formula, space group, case, functional, diffusion energy barrier [eV]
CdSe, P6₃mc, "migration of the selenium vacancy, ion charge: -2, path: the easiest", ML-r2SCAN on a learned potential's paths, 1.06
LiSbO₃, R3c, "migration of the lithium vacancy, ion charge: 1, path: the easiest", ML-r2SCAN on a learned potential's paths, 1.77
SnGeO3, R-3, "O migration by the vacancy mechanism, charge: -2, path: the easiest", ML-HSE06 on a learned potential's paths, 1.09
MgS, P63mc, "S migration by the interstitial mechanism, path: the easiest", ML-r2SCAN on a learned potential's paths, 0.59
Ag3Si, Pmmn, "Ag migration by the vacancy mechanism, path: the easiest", ML-r2SCAN on a learned potential's paths, 0.32
Y₂SrTe₄, P2/m, "tellurium diffusing interstitially, path: the easiest", ML-HSE06 on a learned potential's paths, 0.50
Mo3Zn, Pm-3n, "Mo migration by the vacancy mechanism, path: the easiest", ML-r2SCAN on a learned potential's paths, 1.35
CdK₂GeS₄, C2, "cadmium diffusing interstitially, ion charge: 1, path: the easiest", ML-HSE06 on a learned potential's paths, 0.41
MgTiCu₄SiHgSe₈, I4̄2m, "migration of the selenium vacancy, ion charge: -2, path: the easiest", ML-r2SCAN+rVV10 on a learned potential's paths, 0.90
Nd₂Si₂S₇, P2₁/c, "migration of the neodymium vacancy, ion charge: 3, path: the easiest", ML-r2SCAN on a learned potential's paths, 1.45
TcLaK₁₄Si₄O₂₀, I4̄, "migration of the silicon vacancy, ion charge: 3, path: the easiest", ML-r2SCAN on a learned potential's paths, 2.27
SrTiO3, Pm-3m, "O migration by the vacancy mechanism, charge: -2, path: the easiest", ML-r2SCAN on a learned potential's paths, 0.55
NiGe, Pnma, "Ge migration by the interstitial mechanism, path: the easiest", ML-r2SCAN on a learned potential's paths, 0.41
Na4WO2N2, P-1, "Na migration by the vacancy mechanism, charge: 2, path: the easiest", ML-r2SCAN on a learned potential's paths, 0.55
Nb₂Sr₅O₁₀, P2₁, "migration of the oxygen vacancy, ion charge: -2, path: the easiest", ML-r2SCAN on a learned potential's paths, 0.77
BiSbS₃, P2/m, "sulfur diffusing interstitially, path: the easiest", ML-r2SCAN+rVV10 on a learned potential's paths, 0.56
InY₃N, Cm, "migration of the nitrogen vacancy, path: the easiest", ML-r2SCAN on a learned potential's paths, 2.82
CoTa₃Si₆, P4/mmm, "migration of the silicon vacancy, path: the easiest", ML-r2SCAN on a learned potential's paths, 0.64
ZnBiLaO₄, P2₁/c, "zinc diffusing interstitially, ion charge: 1, path: the easiest", ML-HSE06 on a learned potential's paths, 0.59
Ni2SnO4, P4122, "Ni migration by the vacancy mechanism, charge: 2, path: the easiest", ML-HSE06 on a learned potential's paths, 0.79
Cu₃Ba₄O₇, Cmmm, "migration of the oxygen vacancy, path: the easiest", ML-r2SCAN+U on a learned potential's paths, 1.00
RhCa₄Sb, C2/c, "migration of the antimony vacancy, path: the easiest", ML-r2SCAN on a learned potential's paths, 1.59
La₂Sc, P6/mmm, "migration of the lanthanum vacancy, path: the easiest", ML-r2SCAN on a learned potential's paths, 0.43
CoNi7, P-6m2, "Ni migration by the vacancy mechanism, path: the easiest", ML-r2SCAN on a learned potential's paths, 1.03